# Neural-network predictions for possibly hypothetical materials

MnZrO4 [Cmmm], (100) surface by ML-r2SCAN+U => predicted gap at face 0.78 eV
Rb<sub>6</sub>GaSb<sub>3</sub> [P2<sub>1</sub>/m], (100) facet by ML-r2SCAN+rVV10 => predicted gap at face 0.72 eV
Mg<sub>2</sub>PtO<sub>4</sub> [Pbam], (201) facet by ML-r2SCAN => predicted gap at face 0.52 eV
AuBiO<sub>4</sub> [C2/c], (021) facet by ML-r2SCAN => predicted gap at face 0.80 eV
V<sub>4</sub>Zn<sub>8</sub>As<sub>3</sub>N<sub>9</sub> [I4cm], (100) facet by ML-r2SCAN => predicted gap at face 0.22 eV
Ba<sub>3</sub>SiO [P6<sub>3</sub>/mmc], (0001) facet by ML-r2SCAN+rVV10 => predicted gap at face 0.30 eV
Hg2CdS3 [Cc], (101) surface by ML-r2SCAN => predicted gap at face 0.28 eV
BaAg<sub>2</sub>Se<sub>2</sub> [P-3m1], (10-11) facet by ML-r2SCAN => predicted gap at face 0.98 eV
SrSi<sub>2</sub> [Pnma], (001) facet by ML-r2SCAN => predicted gap at face 0.89 eV
HgY<sub>4</sub>As<sub>4</sub>S [R3m], (11-20) facet by ML-r2SCAN+rVV10 => predicted gap at face 0.57 eV
BaCaNb<sub>4</sub>O<sub>12</sub> [P4/mmm], (001) facet by ML-r2SCAN => predicted gap at face 1.73 eV
GaOF [P2<sub>1</sub>/c], (100) facet by ML-r2SCAN => predicted gap at face 3.47 eV